# Output of a DFT surrogate for possibly hypothetical materials

- hexagonal Zr2N2S(0001)/cubic AlSb(110): ML-r2SCAN+rVV10 with HSE06 band edges VBM of Zr2N2S relative to AlSb -1.16 eV
- cubic NaF(100)/monoclinic Ga2O3(100): ML-r2SCAN+rVV10 with HSE06 band edges VBM of NaF relative to Ga2O3 -1.95 eV
- Cmcm SnSe(010) on I-43d Th3P4(100): ML-r2SCAN+rVV10 with HSE06 band edges VBM of SnSe relative to Th3P4 0.17 eV
- monoclinic ScAl3N4(010) [wurtzite (11-20)]/cubic Rb2Se(111): ML-r2SCAN+rVV10 with HSE06 band edges VBM of ScAl3N4 relative to Rb2Se -0.98 eV